Estimates, from a fitted model

Columns: ML-estimated forbidden gap [eV]; ML-estimated bulk modulus K [GPa]
Mn0.59Ca0.41SnN2 is 1.41 155
Bi3WO6Br3 is 2.59 46.6
K6Ga9BiAg4Se20 is 1.74 26.8
Zr2Fe3SO10 is 2.51 112
NaC2F3 is 4.98 17.5
RbNd0.7Gd0.3C2O6 is 5.82 58
Sn0.18Ge0.82O is 2.26 43.4
LaSe0.09S1.91 is 2.35 72
GaAs0.14P0.86 is 2.12 84
ScTl0.3Ag0.7Se2 (R-3m, No. 166) is 1.08 59
Rb3SI0.62Br0.38 is 3.09 14.4
GdFe0.15Sc0.85O3 is 3.41 177
Tb4InAlS9 is 2.56 70
Cs2K0.8Na0.2EuCl6 is 3.07 18.5
Dy0.02B0.98I3 is 3.18 7.4
Ba2CoAg1.95Na0.05Se2O2 is 1.48 61
Al0.73B0.27P is 2.26 104
MgCr3Sb2I3O9 is 2.05 52
Zn0.5Cd0.5Se0.63S0.37 is 2.34 62
Na3Cr2Ta3S12 (P21/c) is 0.98 44.8
Sr2MgSbO6 is 4.40 142
Cs2Ba3O4 is 3.26 39.9
LiCdAs is 0.60 52
BaMg(OH)4·H2O is 5.95 35.0